Q: What does ML-r2SCAN+rVV10 with HSE06 band edges give for an antimony vacancy defect in Ba$_2$Mg$_2$Sb$_3$ (space group C2/m, No. 12) (in the growth that favours it most) (remark: further charges may be stable)?
A: The midgap formation energy is 1.1 eV.

Q: What does ML-r2SCAN with HSE06 band edges give for the Ge(111)–ScZn interface (remark: this method failed a lab check)?
A: The electron injection barrier is 0.3 eV.

Task: estimate the ML-r2SCAN result for Sc$_8$V$_5$Sb$_3$P$_3$S$_9$ (space group Pmmm, No. 47).
Answer: ħω_p 1.8 eV

Task: estimate the ML-r2SCAN+rVV10 result for C16H13ClO2Se (space group P-1).
Answer: estimated band gap E$_g$ 2.8 eV